Estimated by a model fitted to DFT

Formula & Space group & Case & Functional & Remark & Result \\
\hline
4H-SiC & - & complex of Na at the Si position and Fe at an interstitial site ($\mathrm{Na_{Si}}$–$\mathrm{Fe_{i}}$) & ML-HSE & - & binding energy (positive if they attract) (Na_Si(-3) + Fe_i(+1) → Na_Si–Fe_i(-2)) 2.29 eV \\
monoclinic HfO$_{2}$ & P2$_{1}$/c & complex of Se at the O position and Ni at an interstitial site ($\mathrm{Se_{O}}$–$\mathrm{Ni_{i}}$) & surrogate HSE & shallow levels aren't counted & transition level above valence band (+8/+6) 0.36 eV \\